Machine-learning estimates, not calculations

When the first-neighbour pair formed by Sn at an interstitial site and Ta at a site normally held by Sn in rutile SnO2 is calculated with ML-HSE06 (remark: shallow levels aren't counted), the ε(+3/+2) − E_V is 2.52 eV. When substitutional Mn on the Hf site and one Sr atom in place of a host Hf atom side by side in monoclinic HfO2 is calculated with estimated HSE06, the binding energy (positive if they attract) (Fermi level at mid-gap) is 0 eV.